Within ML-r2SCAN meta-GGA, Zn$_2$MoHPd$_{10}$ [Cm] is found to have a shear sound velocity of 2.3 km/s.
Within ML-r2SCAN+rVV10, Ca$_2$S [P4/nmm] is found to have a shear sound velocity of 3.6 km/s.
Within ML-r2SCAN meta-GGA, ZnAgGa$_2$Al [I$\bar{4}$m2] is found to have a shear sound velocity of 1.9 km/s.
Dy$_2$Ti$_2$TlBi$_2$Sb$_2$ [I4/mmm] was studied in ML-r2SCAN meta-GGA, where its shear sound velocity equals 2.0 km/s.
Within ML-r2SCAN meta-GGA, Al$_3$B [P2/m] is found to have a shear sound velocity of 4.7 km/s.
Al2Fe3Ir3 [Fmm2] was studied in ML-r2SCAN meta-GGA, where its shear sound velocity equals 2.8 km/s.
BiMnIn$_2$S$_6$ [P$\bar{1}$] was studied in ML-r2SCAN meta-GGA, where its shear sound velocity equals 2.0 km/s.
ZrNiWN$_4$ [Cmcm] was studied in ML-r2SCAN meta-GGA, where its shear sound velocity equals 3.1 km/s.